Machine-learning estimates, not calculations

Formula, Symmetry, Case, Theory, Result
germanium, -, Lu substituting for Ge next to P occupying one Ge site, estimated HSE06, binding energy evaluated at the conduction band's bottom 0.87 eV
zinc-blende ZnS, -, complex of tungsten at a zinc site and a N_i interstitial, estimated HSE06, binding energy (positive if they attract) (between neutral defects) 2.04 eV
"Hf0.5Zr0.5O2 in hafnia's polar orthorhombic form, with Hf and Zr in alternate (001) planes", -, Si atom occupying a Zr site next to interstitial F, ML-HSE06, binding energy of the neutral pair 0.79 eV
bixbyite In2O3, Ia-3, nearest-neighbour configuration of C on the O sublattice and Ag at a site normally held by In, estimated HSE06, complex binding energy for total charge +2 3.8 eV
zinc-blende CdTe, -, substitutional Mg on the Cd site adjacent to Ba occupying one Cd site, ML-predicted HSE06, binding energy (positive if they attract) (between neutral defects) 0.09 eV
wurtzite GaN, P63mc, nearest-neighbor pair of Se on the N site and Lu in place of one Ga atom, ML-estimated HSE06, "binding energy, neutral complex from neutral partners -0.19 eV"
wurtzite AlN, -, Mg on Al's site next to interstitial Be, ML-HSE06, equilibrium binding energy at mid-gap 1.62 eV
cubic AlAs, -, nearest-neighbor pair of F in place of one As atom and C on the As site, surrogate HSE06, binding energy (positive if they attract) (C_As(-1) + F_As(0) → C_As–F_As(-1)) 0.16 eV
cubic diamond (C), -, P_C-K_i pair, ML-HSE06, association energy for P_C(0) + K_i(+1) + e⁻ → P_C–K_i(0) 1.08 eV
quartz-type GeO2, -, Te on O's site next to interstitial Na, estimated HSE06, equilibrium binding energy at mid-gap 0.34 eV
tetragonal SrTiO3, I4/mcm, nearest-neighbor pair of a Cu_i interstitial and a Sb atom occupying a Sr site, surrogate HSE06, reaction energy gain for Sb_Sr(-1) + Cu_i(+1) → Sb_Sr–Cu_i(0) 0.55 eV
α-quartz SiO2, P3221, Cu atom at an interstitial site beside a Se atom occupying an O site, ML-estimated HSE06, binding energy (positive if they attract) (between neutral defects) 0.7 eV
diamond cubic Si, Fd-3m, "In on Si's site next to interstitial vanadium (V, which isn't a vacancy)", ML-estimated hybrid DFT (HSE06), "complex binding energy (n-type limit, E_F = E_c, positive means attraction) 0.53 eV"
zinc-blende GaAs, F-43m, first-neighbour pair formed by Na occupying one Ga site and substitutional Mg on the Ga site, estimated HSE06, energy released by the reaction Mg_Ga(-1) + Na_Ga(0) + h⁺ → Mg_Ga–Na_Ga(0) 0.33 eV
alpha-SnO, -, Ta_Sn-Be_i pair, ML-predicted HSE06, binding energy (positive if they attract) (between neutral defects) -0.31 eV
zinc-blende GaP, -, Be on Ga's site next to Ti on Ga's site, estimated HSE06, energy released by the reaction Be_Ga(-1) + Ti_Ga(0) → Be_Ga–Ti_Ga(-1) 0.05 eV
monoclinic Ga2O3, -, "Cl at an O site paired with an extra, interstitial N atom", surrogate HSE06, binding energy of the complex formed via Cl_O(+1) + N_i(+1) → Cl_O–N_i(+2) -0.82 eV
4H-SiC, P63mc, one Cu atom in an interstitial position next to S substituting for Si, estimated HSE06, charge-conserving binding energy for S_Si(0) + Cu_i(0) → S_Si–Cu_i(0) 1.48 eV
corundum (Al2O3), -, In_Al substitutional defect in the first coordination shell of the N_O substitutional defect, ML-estimated HSE06, binding energy (Fermi level at the conduction band's bottom) -0.58 eV
anatase TiO2, -, Nb_Ti-Ni_i pair, ML-predicted HSE06, complex binding energy with E_F at mid-gap -0.23 eV
ferroelectric orthorhombic HfO2, -, B on the Hf sublattice next to the V_O defect, estimated HSE06, fixed-charge binding energy (q = +1) 1.83 eV
"crystalline InGaZnO4, with Ga and Zn ordered in rows", -, Se in place of one O atom paired with a Sr atom occupying a Zn site, estimated HSE06, binding energy (positive if they attract) (Se_O(0) + Sr_Zn(0) → Se_O–Sr_Zn(0)) 0.02 eV
monoclinic zirconium oxide, P21/c, complex of a vanadium interstitial and a N atom occupying an O lattice site, ML-predicted HSE06, "E_b (N(O)• + vanadium(i)••• -> (N(O)-vanadium(i))••••, isolated defects minus complex) 0.27 eV"
rhombohedral LaAlO3, R-3c, one B atom in place of a host Al atom directly beside the Ag-on-Al substitution, ML-estimated HSE06, fixed-charge binding energy (q = +1) 0.73 eV